* BaP2O6 (P21/c, no. 14), neutral Ba monovacancy (V_Ba), Ba-rich: ML-DFT-r2SCAN unrelaxed formation energy 14 eV
* AlGeS3 (R-3, no. 148), neutral Ge monovacancy (V_Ge), Ge-rich: ML-DFT-r2SCAN unrelaxed formation energy 5.1 eV
* Y3CuSnS7 (P63, no. 173), neutral S monovacancy (V_S), S-rich: ML-DFT-r2SCAN unrelaxed formation energy 2.7 eV
* SrCa4(PO4)3F (P21/m, no. 11), neutral Sr monovacancy (V_Sr), Sr-rich: ML-DFT-r2SCAN unrelaxed formation energy 12 eV
* Ba2AcRuO6 (C2/m, no. 12), neutral Ac monovacancy (V_Ac), Ac-rich: ML-DFT-r2SCAN unrelaxed formation energy 12 eV
* Zn7Al (Fm-3m, no. 225), neutral Zn monovacancy (V_Zn), Zn-rich: ML-DFT-r2SCAN unrelaxed formation energy 0.46 eV
* Y6WO12 (R-3, no. 148), neutral W monovacancy (V_W), W-rich: ML-DFT-r2SCAN unrelaxed formation energy 20 eV
* SrSc2Ag (Cmcm, no. 63), neutral Ag monovacancy (V_Ag), Ag-rich: ML-DFT-r2SCAN unrelaxed formation energy 1.6 eV
* Zn3SrHf4O12 (I4mm, no. 107), neutral Zn monovacancy (V_Zn), Zn-rich: ML-DFT-r2SCAN unrelaxed formation energy 7 eV
* PtC (P213, no. 198), neutral C monovacancy (V_C), C-rich: ML-DFT-r2SCAN unrelaxed formation energy 0.6 eV
* rock-salt CeN, neutral N monovacancy (V_N), N-rich: ML-DFT-r2SCAN unrelaxed formation energy 3.8 eV
* CaZnO2 (Pnma, no. 62), neutral Ca monovacancy (V_Ca), Ca-rich: ML-DFT-r2SCAN unrelaxed formation energy 10 eV
* CrPd3O4 (P-31m, no. 162), neutral O monovacancy (V_O), O-rich: ML-DFT-r2SCAN unrelaxed formation energy 3.8 eV
* MgSiAs2 (I-42d, no. 122), neutral As monovacancy (V_As), As-rich: ML-DFT-r2SCAN unrelaxed formation energy 3.5 eV
* weberite-type Ba2U2O7, neutral U monovacancy (V_U), U-rich: ML-DFT-r2SCAN unrelaxed formation energy 17 eV
* SbInTe (Pnma), neutral In vacancy, In-rich: ML-r2SCAN+rVV10 unrelaxed formation energy 2.9 eV
* W3SnN (Pm-3m), neutral W vacancy, W-rich: ML-DFT-r2SCAN unrelaxed formation energy 0.7 eV
* Cu2HgBi2S5 (Cm, no. 8), neutral S monovacancy (V_S), S-rich: ML-DFT-r2SCAN unrelaxed formation energy 2.2 eV
* Nb2Pt3Si2 (Pbam), neutral Nb vacancy, Nb-rich: ML-DFT-r2SCAN unrelaxed formation energy 2.5 eV
* C15 ZrIr2, neutral Ir monovacancy (V_Ir), Ir-rich: ML-DFT-r2SCAN unrelaxed formation energy 2.8 eV
* Hf2Ga (P42/mnm, no. 136), neutral Ga monovacancy (V_Ga), Ga-rich: ML-DFT-r2SCAN unrelaxed formation energy 3.4 eV
* Zr2Pt (I4/mmm, no. 139), neutral Pt monovacancy (V_Pt), Pt-rich: ML-DFT-r2SCAN unrelaxed formation energy 2.9 eV
* CaSc2O4 (Pnma, no. 62), neutral Sc monovacancy (V_Sc), Sc-rich: ML-DFT-r2SCAN unrelaxed formation energy 15 eV
* HgZnSe2 (I-42d), neutral Zn vacancy, Zn-rich: ML-r2SCAN+rVV10 unrelaxed formation energy 3.6 eV
* Ba2AlSbO6 (Fm-3m, no. 225), neutral Sb monovacancy (V_Sb), Sb-rich: ML-DFT-r2SCAN unrelaxed formation energy 14 eV
* Rb2Ga2O(OH)6 (Aea2, no. 41), neutral O monovacancy (V_O), O-rich: ML-r2SCAN+rVV10 unrelaxed formation energy 4.9 eV
* AlAsS3 (P-31m), neutral Al vacancy, Al-rich: ML-r2SCAN+rVV10 unrelaxed formation energy 6 eV
* Y2Ni2Cu15 (R-3m, no. 166), neutral Cu monovacancy (V_Cu), Cu-rich: ML-DFT-r2SCAN unrelaxed formation energy 1.0 eV
* CaMgIn (P-62m), neutral Ca vacancy, Ca-rich: ML-DFT-r2SCAN unrelaxed formation energy 2.4 eV
* NiFe3 (P4/mmm), neutral Ni vacancy, Ni-rich: ML-DFT-r2SCAN unrelaxed formation energy 2.1 eV
* YRhAs (Pnma, no. 62), neutral Y monovacancy (V_Y), Y-rich: ML-DFT-r2SCAN unrelaxed formation energy 4.1 eV
* BaCa2Pd2Ir7 (P-31m, no. 162), neutral Pd monovacancy (V_Pd), Pd-rich: ML-DFT-r2SCAN unrelaxed formation energy 1.4 eV